Approximate values from a learned model for materials that may not exist (not calculations)

With ML-DFT-r2SCAN, we obtain for Mo2GaCsO8 [P2/c] (temp. 300 K) a four-phonon share of heat-carrying phonon scattering in per cent of 16.5. Calculations on V2CaCu2O8 [Cmce] (temp. 300 K) with ML-r2SCAN+U yield a four-phonon share of heat-carrying phonon scattering in per cent of 12.2. Calculations on Ho3NaSiS7 [P63] (temp. 300 K) with ML-DFT-r2SCAN yield a four-phonon share of heat-carrying phonon scattering in per cent of 6.0. Calculations on cubic MoMgSr2O6 (temp. 300 K) with ML-DFT-r2SCAN yield a four-phonon share of heat-carrying phonon scattering in per cent of 23.8. Calculations on InMg2AgSe4 [I-42m] (temp. 300 K) with ML-r2SCAN+rVV10 yield a four-phonon share of heat-carrying phonon scattering in per cent of 28.7. Calculations on FeRb2F5 [C2/c] (temp. 300 K) with ML-r2SCAN+U yield a four-phonon share of heat-carrying phonon scattering in per cent of 20.3. Calculations on K2AlH4F [P4/mmm] (at 300 K) with ML-DFT-r2SCAN yield a four-phonon share of heat-carrying phonon scattering in per cent of 12.5. Calculations on Rb3PO4 [Pmn21] (temp. 300 K) with ML-DFT-r2SCAN yield a four-phonon share of heat-carrying phonon scattering in per cent of 25.5. Calculations on Li2MnGeO4 [Pmn21] (at 300 K) with ML-r2SCAN+U yield a four-phonon share of heat-carrying phonon scattering in per cent of 4.92. Calculations on Cu2KS3 [P21/c] (temp. 300 K) with ML-DFT-r2SCAN yield a four-phonon share of heat-carrying phonon scattering in per cent of 14.8. With ML-r2SCAN+rVV10, we obtain for NiP2S6 [R3] (temp. 300 K) a four-phonon share of heat-carrying phonon scattering in per cent of 5.26. With ML-DFT-r2SCAN, we obtain for D-type Er2Si2O7 (temp. 300 K) a four-phonon share of heat-carrying phonon scattering in per cent of 8.1. Calculations on NaLa3GeSe7 [P63] (temp. 300 K) with ML-r2SCAN+rVV10 yield a four-phonon share of heat-carrying phonon scattering in per cent of 4.75. Calculations on W2TmKO8 [C2/c] (temp. 300 K) with ML-DFT-r2SCAN yield a four-phonon share of heat-carrying phonon scattering in per cent of 7.1. With ML-DFT-r2SCAN, we obtain for Zn2FeCuSe4 [I-42m] (temp. 300 K) a four-phonon share of heat-carrying phonon scattering in per cent of 16.5. With ML-r2SCAN+U, we obtain for CsFeMo2O8 [P-3] (at 300 K) a four-phonon share of heat-carrying phonon scattering in per cent of 31.4. Calculations on MnSc2O5 [Cmcm] (at 300 K) with ML-r2SCAN+U yield a four-phonon share of heat-carrying phonon scattering in per cent of 4.90. Calculations on SnGeSe2 [Pmc21] (temp. 300 K) with ML-r2SCAN+rVV10 yield a four-phonon share of heat-carrying phonon scattering in per cent of 11.2. With ML-r2SCAN+rVV10, we obtain for TaAgRb2S4 [P-42m] (temp. 300 K) a four-phonon share of heat-carrying phonon scattering in per cent of 30.6. Calculations on FeSbO4 [P21/c] (temp. 300 K) with ML-r2SCAN+U yield a four-phonon share of heat-carrying phonon scattering in per cent of 3.42. Calculations on Ag5YBa2S6 [C2/m] (temp. 300 K) with ML-DFT-r2SCAN yield a four-phonon share of heat-carrying phonon scattering in per cent of 21.2. With ML-r2SCAN+U+rVV10, we obtain for Al2NiBr8 [C2/c] (temp. 300 K) a four-phonon share of heat-carrying phonon scattering in per cent of 16.4. Calculations on Cs2GeF6 [Fm-3m] (temp. 300 K) with ML-DFT-r2SCAN yield a four-phonon share of heat-carrying phonon scattering in per cent of 25.4. With ML-r2SCAN+rVV10, we obtain for Ga2Be3Te6 [R3] (temp. 300 K) a four-phonon share of heat-carrying phonon scattering in per cent of 6.7.